Estimates, from a fitted model

# ML-estimated enthalpy of formation [eV/atom]; ML-estimated mean atomic volume [Å³]
Cr2S (space group Fd-3m) is -0.50 13.36
CsNb3CoF18 is -3.11 15.98
B2W3N5 is -0.58 9.16
Na12LaBr7O4 is -1.93 22.2
ordered DyI0.5Cl4.5 is -1.72 30.1
ScSF (space group R-3m) is -3.09 17.39
O3Ir4 is -0.32 12.23
strontium scandate is -3.73 12.64
MgTeO4 is -1.88 10.98
Sc5Ru2 is -0.42 20.2
TlAl2 is 0.09 21.2
O3Sn is -1.18 12.35
Ba3Fe2F12 is -3.45 15.09
RhNbS4 is -0.85 18.36
SeBe5 is -0.25 10.59
Ru4Pb is 0.26 15.33
Al2PdO4 is -2.64 10.03
Li2Co2O7 is -1.09 10.38
AgMoF6 is -2.22 15.74
Mg3Mo2Se9 is -0.77 25.6
cesium pertechnetate is -1.78 20.6
Fe2Ga3 is -0.18 13.90
MgCr2 is 0.12 14.70
Cr0.94Fe0.06 is 0.08 11.95